Rough figures, taken from calculations and perturbed at random.

With approximate DFT-HSE06, the association energy (energy cost of separating the pair) for neutral defects for B on Si's site next to a vacancy of Si in zinc-blende SiGe (F-43m, an ordered alloy) (remark: B_Si–v_Si can rearrange into a lower defect; B_Si(-1) can rearrange into a lower defect) is about 0.75 eV.
If approximate DFT-HSE06 is used for a H–W defect pair (Hᵢ–W_In) in IGZO (InGaZnO₄) (P2/m, No. 10, ordered alloy structure), the resulting E(3+/2+) - E_VBM is 2.1 eV.
Next is ML ZrS₃ in contact with Cd(0001), where approximate r²SCAN+rVV10 puts the rigid work of separation at 0.51 J/m2.
With exchange and correlation described by approximate r²SCAN with HSE06 band edges, the p-type Schottky barrier height for a Nb₂AlC/AlN(0001) Schottky contact (remark: this method failed its lab check) is about 3.47 eV.
The approximate DFT-HSE06 data give the association energy (energy cost of separating the pair) for neutral defects for Al on Hf's site next to Ta on Hf's site in monoclinic HfO2 (P21/c) as 4.1 eV.
For the Si₀.₅Ge₀.₅/Si(110) heterostructure with an interfacial Ge or Si atom replaced by P (at a coverage of 0.6 × 10¹⁴ atoms cm⁻²) (remark: the alloy is an ordered stand-in), the interface segregation energy E_seg with respect to bulk Si expected from approximate DFT-r2SCAN is about 0.01 eV.
